# Values estimated by a neural network for real and hypothetical materials (not first-principles results)

[ML-r2SCAN with HSE06 band edges] Ni5Ga3/AlAs(110) (remark: this method failed a lab check): electron barrier = 0.8 eV
[ML-r2SCAN with HSE06 band edges] YH2/InP(110) (remark: this method failed a lab check): electron barrier = 0.1 eV
[ML-r2SCAN with HSE06 band edges] Ti3SiC2/Si(111), with interfacial In (remark: this method failed a lab check): electron barrier = 0.5 eV
[ML-r2SCAN with HSE06 band edges] Ho/α-Ga2O3(0001) (remark: this method failed a lab check; 4f levels left out): electron barrier = 0.0 eV
[ML-r2SCAN with HSE06 band edges] ErSb on AlGaSb2(110) (remark: this method failed a lab check; 4f levels left out): electron barrier = 0.6 eV
[ML-r2SCAN with HSE06 band edges] VRh/CdZnTe2(110) (remark: this method failed a lab check): electron barrier = 0.5 eV
[ML-r2SCAN with HSE06 band edges] YNi3/SiGe(110) (remark: this method failed a lab check): electron barrier = 0.6 eV
[ML-r2SCAN with HSE06 band edges] CoGa/GaN(0001) (remark: this method failed a lab check): electron barrier = 1.0 eV